# ML estimates for possibly hypothetical materials

[ML-r2SCAN+rVV10] Ce (001)–NaTaO3 (120) (orthorhombic perovskite structure) interface (remark: this method failed a lab check): ideal work of separation (W_sep) = 1.61 J/m²
[ML-r2SCAN+rVV10] Al (111)–V2C (111) (ζ-Fe2N structure) interface (remark: this method failed a lab check): ideal work of separation (W_sep) = 3.15 J/m²